All values below are estimates from a machine-learned model of what the named method would give, not calculations or measurements. Some random noise has been added.

For Rh(111)/delafossite-type PtCoO2(01-12) with 7.2 N atoms per square nanometre between film and substrate (remark: not checked against measurements), the ML-r2SCAN relaxed separation work (lower of the values for leaving the impurity on the film or on the substrate) is 1.0 J/m2.
The short answer is that the ML-HSE06 defect-pair binding energy for the 1NN complex of substitutional F with substitutional Ru on the Ge site in germanium (remark: all defects neutral) is 1.5 eV.
In ML-r2SCAN, the bulk-to-interface segregation energy associated with the TiN (rock salt)/Si(001) interface with a single N atom replacing Si (remark: an idealized interface) is -2.17 eV.
For the relaxed work of separation (cost per unit area of detaching the film, with the impurity on the more favourable face) of the Ba(110)/Y-ended YB2(11-21) (aluminium diboride structure) stack with 7.1 atoms of B per square nanometre between the layers (remark: this method has passed no lab check, and failed one on pairs that react), ML-r2SCAN+rVV10 yields about 1.5 J/m2.
For substitutional P in the interfacial region of Pb/Si(001) (remark: an idealized interface), ML-r2SCAN gives the segregation energy (dopant energy at the best interface site minus that inside the semiconductor) as -0.7 eV.
Entry for a defect pair in zircon, ZrSiO4 with W at an interstitial site next to substitutional Ti on the Zr site (remark: all defects neutral): ML-HSE06 defect-pair binding energy = 1.8 eV.
For reference, the ML-r2SCAN dopant segregation energy (best interface site relative to the semiconductor interior, negative if the interface is preferred) for the Zr interstitial at an interface site in the amorphous Ta0.9Nb0.1O2.5/Si(001) stack (remark: an idealized interface; a learned potential made the glass) is about -1.3 eV.
At the ML-r2SCAN level, the segregation energy (negative when the best interface site is more stable than a site inside the semiconductor) for interstitial F at the interface between amorphous Al2Si2O7 and Ge(001) (remark: an idealized interface; a learned potential made the glass) is -1.8 eV.
We consider Al on a host lattice site at the interface of amorphous Ga0.7La0.3O1.5 on Si(001) (remark: an idealized interface; a learned potential made the glass), for which the ML-r2SCAN dopant segregation energy (positive if the dopant prefers the semiconductor interior to every interface site) is -1.01 eV.
We report the ML-HSE06 pair binding strength (energy by which the neutral pair lies below its separate neutral constituents) for one P atom in place of a host N atom in the first coordination shell of C substituting for N in orthorhombic Si2N2O as 1.24 eV.
